Machine-learning estimates, not calculations

[ML-r2SCAN] SiC, Fe_Si bound to a nearest-neighbour Si vacancy with charge 0, 3C: activation energy for migration = 5.15 eV